Co3Nb (Pm-3n), (210) surface / ML-DFT (r2SCAN) / work function Φ: 4.36 eV
C<sub>10</sub>H<sub>8</sub>N<sub>8</sub>(01-1) (P-1, no. 2) / ML-DFT (r2SCAN) / ionization potential (IP): 6.11 eV
BaTi<sub>2</sub>Zn<sub>2</sub>SnO<sub>9</sub> (P-1, no. 2), at T = 300 K / ML-DFT (r2SCAN) / κ<sub>lat</sub> without phonon-isotope scattering: 3.04 W m⁻¹ K⁻¹
gallium oxide chloride (Pmmn, no. 59), Ga_Cl–Cl_Ga double antisite, charge: 0 / ML-r2SCAN+rVV10 / formation energy of a pair of neighbouring anti-site defects: 5.95 eV
Na<sub>2</sub>PdO<sub>3</sub>(001) (C2/m, no. 12) / ML-DFT (r2SCAN) / ionization potential (IP): 2.02 eV
cubic CaS(100)/orthorhombic MgGeN<sub>2</sub>(010) heterojunction / ML-r2SCAN+rVV10 with HSE06 band edges / band offset VBM(CaS) − VBM(MgGeN<sub>2</sub>): 0.37 eV
KTaO3/Ba0.5Ca0.5Sn0.75Ti0.25O3 on BaSnO3(001) / an ML model of a dielectric-dependent hybrid + SOC (remark: this method failed a lab check) / band offset CBM(Ba<sub>0.5</sub>Ca<sub>0.5</sub>Sn<sub>0.75</sub>Ti<sub>0.25</sub>O<sub>3</sub>) − CBM(KTaO<sub>3</sub>): 0.63 eV
Ta2TiSi (Pnma) / ML-DFT (r2SCAN) / predicted band gap E<sub>g</sub>: 0.00 eV